# ML estimates for possibly hypothetical materials (not calculations)

When triclinic Sr₃Ca₃AlV₃O₁₂F₆ (P1̄) is calculated with ML-hybrid DFT (HSE06), the predicted bandgap is 5.08 eV.
When tetragonal Al₂GeTe (I4̄2d) is calculated with ML-GW (G0W0 from r2SCAN), the predicted bandgap is 1.89 eV.